Estimates, from a fitted model

For each compound: ML-estimated band gap energy [electron volts]; ML-estimated high-frequency dielectric constant
MgCd2As2 is 0.64 13.7
Mg2ScTaO6 is 4.99 3.84
KNb0.9P0.1O3 is 3.39 4.17
NaSrNb3O9 is 3.56 4.53
Rb2Hg2(BrF)3 is 2.92 3.27
LiCrPdS4 is 0.75 9.1
Mn0.1Ge0.9In2Ag2Se6 is 1.53 7.4
HHo(CS3)2 is 2.88 4.92
LaSe3 is 1.16 7.9
Cs6Tm4S9 is 3.41 4.32
CsSn0.09Ge0.91Br3 is 2.36 4.87
LaTmSe3 is 1.53 7.6
Na0.7Ag6.3AsS6 is 1.58 6.8
Co2Ru2O7 is 0.40 11.7
ScBiW2O9 is 3.19 5.1
Eu5TaFe2N7 is 0.77 11.1
Ti0.9V0.1IrBi is 0.94 18.7
LaMn0.2Cr0.8O3 is 2.23 5.3
KEuGe0.3Sn0.7S4 is 1.60 5.4
Ba1.92Zn0.08As2Se5 is 1.49 7.7
Ce2Pb2Se5O17 is 3.50 3.79
HAg is 2.02 7.6
BFe0.97In0.03AsO is 0.58 11.0
Li2ZnGe2O6 is 4.98 2.93
LiLa(IO3)4 is 4.42 3.94
Sr0.04Ba0.96SnO3 is 3.28 4.24
GdCo3B4O12 is 2.99 4.11
In2Te0.4Se2.6 is 1.56 6.4
CdAg2(GeS3)2 is 2.35 5.9
RbNa3Tb2O5 is 4.48 3.16
Cu0.32Bi2S2.95Te0.05 is 0.74 13.7
Dy4Mn(SeO)4 is 1.25 6.5